crystal & symmetry & method & remark & result \\
\hline
PdSiTa(112) surface & Pnma, #62 & ML-DFT (r2SCAN) & - & E_vac − EF 4.69 eV \\
amorphous Ni83Hf17 oxide & - & ML-DFT (r2SCAN) & a learned potential made the glass & low-frequency dielectric constant 14.1 \\
rubidium nickel trifluoride & Cmcm, #63 & ML-r²SCAN+U and HSE06 & - & high-frequency dielectric constant 2.27 \\
Ag3OSr6 & Cmc2_1, #36 & ML-DFT (r2SCAN) & - & predicted band gap Eg 0.00 eV \\
In10Ni4PdSn6(0001) surface & P-6m2, #187 & ML-DFT (r2SCAN) & - & E_surf 0.56 J m-2 \\
P6/mmm LaZn5(10-10) on Fm-3m TaAs(100), fit 2 & - & ML-r²SCAN+rVV10 & this method failed a lab check & interfacial work of separation 1.92 J m-2 \\
Ca5CuO6(100) surface & C2/m, #12 & ML-DFT (r2SCAN) & - & IP 3.90 eV \\
Ba3Hf4Co3Si4Te2 & Pmmm & ML-DFT (r2SCAN) & - & formation energy from the elements -0.79 eV/atom \\
Cs3Ge11KSi12 & Pm-3n, #223 & ML-r²SCAN+rVV10 & - & shear modulus of elasticity 53 GPa \\
melt-quenched amorphous Al73Nb12Ti15 & - & ML-DFT (r2SCAN) & a learned potential made the glass & energy of formation from the elements -0.13 eV/atom \\
H2RbS2Tl & I4/m, #87 & ML-r²SCAN, quasi-harmonic to first order & - & direction-averaged linear expansion coefficient αL(300 K) computed with the r2SCAN functional 34.1 ppm/K \\
Im-3m Na(100) on P42/mnm SnO2(100), fit 2 & - & ML-r²SCAN+rVV10 with HSE06 band edges & this method failed a lab check & n-type SBH -0.65 eV \\